crystal & symmetry & case & theory & remark & result \\
\hline
Ni$_{2}$TeSe & Pna2$_{1}$, #33 & (010) face & ML-r2SCAN+rVV10 & - & E$_{surf}$ 0.51 J m-2 \\
Ni3Pt on amorphous Al2O3 with 2 O/nm² between them & - & - & ML-r²SCAN & a learned potential made the glass; this method failed a lab check & metal gate effective work function 5.14 eV \\
Ta$_{2}$Se/monolayer HfSe$_{2}$ junction & - & - & ML-r2SCAN+rVV10 & - & W$_{ad}$ (unrelaxed) 0.38 J m-2 \\
calcium lanthanum germanide (Ca$_{5}$LaGe$_{3}$) & P3m1, #156 & - & ML-PBEsol & - & modulus of rigidity (G) 22.0 GPa \\
lithium calcium iron oxide (LiCa$_{3}$FeO$_{6}$) & R-3c, #167 & (01-12) face, from the bulk band edges & ML-r²SCAN & - & ionization energy 3.80 eV \\
ZrTa$_{7}$Fe$_{21}$B$_{4}$Os$_{3}$ & P31m, #157 & - & ML-r²SCAN & - & formation energy from the elements -0.16 eV per atom \\
CoFeTe4 & P21/c & neutral Co vacancy, Co-rich & ML-r²SCAN & - & formation energy E$_{f}$ 0.36 eV \\
PaRb$_{2}$O$_{2}$F$_{3}$ & Pnma, #62 & - & ML-r²SCAN & - & CBM effective mass 35 m0 \\
amorphous N48Al32Si20 oxide & - & - & ML-r²SCAN & a learned potential made the glass & dielectric constant κ (static) 5.84 \\
CoMn$_{2}$TeO$_{6}$ & P2$_{1}$/c, #14 & V$_\text{O}^{0}$, O-rich & ML-r2SCAN+U & - & formation energy E$_{f}$ 2.96 eV \\
C$_{5}$H$_{5}$NOS & Pna2$_{1}$, #33 & - & ML-r²SCAN & without LO-TO splitting & maximum zone-center phonon frequency (no LO-TO splitting) 3300 cm^-1 \\
monolayer WSi2N4 on NbSe2 & - & - & ML-r2SCAN+rVV10 & - & W$_{ad}$ (unrelaxed) 0.31 J m-2 \\